Machine-learning estimates, not calculations

When a cubic TaN(100)/cubic TbMg(100) stack is calculated with estimated r2SCAN+rVV10, the work of separation is 2.54 J/m².
We ran estimated r2SCAN+rVV10 on a hexagonal TaSi$_2$(10$\bar{1}$1)/cubic LaTe(100) stack and found that its work of separation is 1.71 J/m².
When an orthorhombic NiGe(001)/cubic TiTc(100) stack is calculated with estimated r2SCAN+rVV10, the work of separation is 4.19 J/m².
We ran estimated r2SCAN+rVV10 on a rhombohedral Ba$_2$PCl(0001)/cubic SiC$_2$N$_4$(111) stack and found that its work of separation is 0.79 J/m².